# Output of a DFT surrogate for possibly hypothetical materials (not calculations)

Li4P2S6 (space group P-3m1), point defect Cl(S) by ML-HSE06 (remark: further charges may be stable) → transition level ε(+1/0) measured from the VBM 1.86 eV
NbLaCa2Se6 (space group R3), point defect La(Ca) by ML-HSE06 (remark: further charges may be stable) → transition level ε(+1/0) measured from the VBM 1.37 eV
Al2O3 (space group R-3c), point defect Fe(Al) by ML-HSE06 (remark: further charges may be stable) → transition level ε(+1/0) measured from the VBM 1.09 eV
In4CdAs4S (space group R3m), point defect Y(In) by ML-HSE06 (remark: further charges may be stable) → transition level ε(+1/0) measured from the VBM 0.01 eV
MgTe (space group F-43m), Cl on Te's site by ML-HSE06 (remark: further charges may be stable) → transition level ε(+1/0) measured from the VBM 3.01 eV
beta-BeO, point defect Zr(Be) by ML-r2SCAN with HSE06 band edges (remark: further charges may be stable) → transition level ε(+1/0) measured from the VBM 6.24 eV
Na8N2Se (space group I41md), point defect Va(Se) by ML-HSE06 (remark: further charges may be stable) → transition level ε(+1/0) measured from the VBM 1.16 eV
Ti3YN5 (space group Cm), point defect Va(N) by ML-r2SCAN with HSE06 band edges (remark: further charges may be stable) → transition level ε(+1/0) measured from the VBM 1.66 eV
SeO3 (space group R-3c), point defect H(i) by ML-HSE06 (remark: further charges may be stable) → transition level ε(+1/0) measured from the VBM 2.43 eV
AlZn5Mg2OF15 (space group Pmm2), point defect H(i) by ML-r2SCAN with HSE06 band edges (remark: further charges may be stable) → transition level ε(+1/0) measured from the VBM 4.42 eV
SiS2 (space group I41/acd), point defect F(S) by ML-r2SCAN+rVV10 with HSE06 band edges (remark: further charges may be stable) → transition level ε(+1/0) measured from the VBM 1.95 eV
CdHg2Se3 (space group Cc), point defect Va(Se) by ML-r2SCAN+rVV10 with HSE06 band edges (remark: further charges may be stable) → transition level ε(+1/0) measured from the VBM 0.36 eV
SrP2 (space group P21/c), point defect Ge(P) by ML-DD-RSH-CAM (remark: further charges may be stable) → transition level ε(+1/0) measured from the VBM 0.26 eV
MoCaO4 (space group P2/c), point defect O(i) by ML-HSE06 (remark: further charges may be stable) → transition level ε(+1/0) measured from the VBM 1.41 eV
baghdadite (ZrCa3Si2O9), point defect La(Ca) by ML-HSE06 (remark: further charges may be stable) → transition level ε(+1/0) measured from the VBM 5.48 eV
Ag2In2TeSe3 (space group C2), Br on Se's site by ML-r2SCAN+rVV10 with HSE06 band edges (remark: further charges may be stable) → transition level ε(+1/0) measured from the VBM 0.93 eV
MnMg2CaSe4 (space group I4/mmm), point defect Mg(Mn) by ML-HSE06 (remark: further charges may be stable) → transition level ε(+1/0) measured from the VBM 0.05 eV
Mg3CaGeN4 (space group I41/a), point defect Sm(Ca) by ML-r2SCAN with HSE06 band edges (remark: further charges may be stable; 4f levels left out) → transition level ε(+1/0) measured from the VBM 3.16 eV
Ga3Cr11Ge2S25 (space group C2/c), point defect Se(S) by ML-r2SCAN+rVV10 with HSE06 band edges (remark: further charges may be stable) → transition level ε(+1/0) measured from the VBM 0.20 eV
BaSr3S4 (space group Cmmm), Cl on S's site by ML-HSE06 (remark: further charges may be stable) → transition level ε(+1/0) measured from the VBM 3.29 eV
Cu2BaO3 (space group Immm), point defect I(O) by ML-r2SCAN with HSE06 band edges (remark: further charges may be stable) → transition level ε(+1/0) measured from the VBM 1.70 eV
Cd7ZnTe8 (space group F-43m), point defect Te(i) by ML-r2SCAN+rVV10 with HSE06 band edges (remark: further charges may be stable) → transition level ε(+1/0) measured from the VBM 0.31 eV
VTaO5 (space group P21/c), point defect I(O) by ML-r2SCAN with HSE06 band edges (remark: further charges may be stable) → transition level ε(+1/0) measured from the VBM 3.02 eV